# Machine-learning estimates

Rb2Si4O9 (P63/m, #176) by ML-r2SCAN → estimated gap slope with log volume -7.06 eV
NbCrCo2 (P4/mmm) by ML-r2SCAN → Young's modulus 233 GPa
NdFeSn2O7 (P21/c, #14) by ML-r²SCAN+U shifted to the HSE06 gap → refractive index at 589 nm 2.09
RbLaNb2O7 (Amm2, #38) by ML-r²SCAN+rVV10 → density 5.35 g/cm³
Co5Ag3 (Cmmm, #65) by ML-r2SCAN → Poisson ratio 0.344
YZrGe4Sb4Pd12 (Cm, #8) by ML-r2SCAN → mean interband ε2 from 800 to 2500 nm 40.7
LiMgP (P4/nmm, #129), (100)-oriented surface by ML-r2SCAN → filled surface states above valence top 0.251 eV
MgNiGa4 (F-43m, #216) by ML-r2SCAN → permittivity at 633 nm (ε2) 34.5
B10O9N4 (Amm2, #38) by ML-r²SCAN and HSE06 → ionic permittivity 1.33
Pd3Ge8 (Pm-3m, #221) by ML-r2SCAN → zero point energy 25.4 meV/atom
Cr5B2P (I4/mcm, #140) by ML-r2SCAN → elastic constant (C66) 163.8 GPa
AlSiO (C2, #5) by ML-r2SCAN → density 2.54 g/cm³